# Neural-network predictions for real and hypothetical materials (not first-principles results)

Within ML-r2SCAN+rVV10, Pb (111) bonded to BiOCl (001) (remark: this method failed a lab check) is found to have a W$_{sep}$ of 0.28 J/m².